Surrogate-model predictions

* cubic yttrium hexaboride (110) on a fcc silver(110) substrate: ML-estimated r2SCAN+rVV10 interface separation energy 2.16 J/m^2
* orthorhombic Zr3AlN(001) on a hexagonal niobium nitride (10-10) substrate: ML-estimated r2SCAN+rVV10 interface separation energy 3.28 J/m^2
* rhombohedral sodium lutetium sulfide (10-14) on a stannite silver zinc tin sulfide (001) substrate: ML-estimated r2SCAN+rVV10 interface separation energy 0.77 J/m^2
* cubic rubidium auride (110) on an orthorhombic thallium fluoride (001) substrate: ML-estimated r2SCAN+rVV10 interface separation energy 0.55 J/m^2
* aluminum(001) on top of bismuth oxide (−101): ML-estimated r2SCAN+rVV10 (remark: this method failed a lab check: a work of adhesion's change between two substrates) work of interfacial separation per unit area 1.11 J/m^2
* orthorhombic strontium carbonate (100) on a tetragonal Ca3BN3(110) substrate: ML-estimated r2SCAN+rVV10 interface separation energy 0.93 J/m^2
* Im-3m Cr(110) on R-3m RbHoSe2(0001): ML-estimated r2SCAN+rVV10 (remark: this method failed a lab check: work of separation) interface separation energy 0.33 J/m^2
* cubic ZrRu(110) on a cubic cadmium sulfide (100) substrate: ML-estimated r2SCAN+rVV10 (remark: this method failed a lab check: work of separation) interface separation energy 2.48 J/m^2
* fcc lead(110) on a tetragonal zirconia(001) substrate: ML-estimated r2SCAN+rVV10 (remark: this method failed a lab check: work of separation) interface separation energy 0.46 J/m^2
* Cmcm ScGe(010) on P42/mnm CoGa3(100): ML-estimated r2SCAN+rVV10 interface separation energy 2 J/m^2
* trigonal samarium oxysulfide (01-11) on an orthorhombic BaCu2Se2(001) substrate: ML-estimated r2SCAN+rVV10 interface separation energy 0.88 J/m^2
* rock-salt potassium iodide (110) on a tetragonal tellurium dioxide (110) substrate: ML-estimated r2SCAN+rVV10 interface separation energy 0.44 J/m^2